A fitted model's guesses for materials that may not exist.

[ML-r2SCAN] In2SiO5 (Pnnm), (101) face: surface energy = 0.9 J/m2